Values estimated by a neural network (not simulated directly)

Nb on W's site in Sr3WO6 (space group R-3) was studied in ML-r2SCAN with HSE06 band edges (remark: further charges may be stable), where its (+1/0) thermodynamic transition level above the valence band edge equals 1.0 eV.

A selenium antisite on the antimony site (Se_Sb) in In₃SbSe₆ (space group P-1, no. 2) was studied in ML-HSE (remark: further charges may be stable), where its (+1/0) thermodynamic transition level above the valence band edge equals 0.7 eV.

Within ML-HSE, substitutional cerium on the scandium site (Ce_Sc) in GaO₆ScSe (space group P-31c, no. 163) (remark: further charges may be stable) is found to have a (+1/0) thermodynamic transition level above the valence band edge of 2.8 eV.

Within ML-r2SCAN with HSE06 band edges, Pr on Sr's site in Sr3Al2P4 (space group C2/c) (remark: further charges may be stable; 4f levels left out) is found to have a (+1/0) thermodynamic transition level above the valence band edge of 1.8 eV.

A carbon antisite on the silver site (C_Ag) in Ag₃C₃Cu₆Hf₂K₃O₁₉ (space group Pcca, no. 54) was studied in ML-r2SCAN with HSE06 band edges (remark: further charges may be stable), where its (+1/0) thermodynamic transition level above the valence band edge equals 1.6 eV.

An interstitial hydrogen atom (Hᵢ) in In₂O₇Ti₂ (space group C2/m, no. 12) was studied in ML-r2SCAN with HSE06 band edges (remark: further charges may be stable), where its (+1/0) thermodynamic transition level above the valence band edge equals 4.0 eV.

Within ML-HSE, the nitrogen vacancy (V_N) in B₂Mg₃N₄ (space group I2₁3, no. 199) (remark: further charges may be stable) is found to have a (+1/0) thermodynamic transition level above the valence band edge of 3.5 eV.

A tellurium interstitial (Teᵢ) in S₅Sb₄Te (space group Pca2₁, no. 29) was studied in ML-r2SCAN+rVV10 with HSE06 band edges (remark: further charges may be stable), where its (+1/0) thermodynamic transition level above the valence band edge equals 0.8 eV.

Within ML-HSE, substitutional chlorine on the selenium site (Cl_Se) in Se₂Sr (space group C2/c, no. 15) (remark: further charges may be stable) is found to have a (+1/0) thermodynamic transition level above the valence band edge of 0.6 eV.

Within ML-HSE, interstitial Cd in Mg11Cd3Te6S8 (space group Pmn21) (remark: further charges may be stable) is found to have a (+1/0) thermodynamic transition level above the valence band edge of 1.8 eV.

Within ML-r2SCAN+rVV10 with HSE06 band edges, V on S's site in La6Ge2VS14 (space group P3) (remark: further charges may be stable) is found to have a (+1/0) thermodynamic transition level above the valence band edge of 1.1 eV.

Substitutional fluorine on the oxygen site (F_O) in monoclinic InNbO₄ was studied in ML-r2SCAN with HSE06 band edges (remark: further charges may be stable), where its (+1/0) thermodynamic transition level above the valence band edge equals 4.0 eV.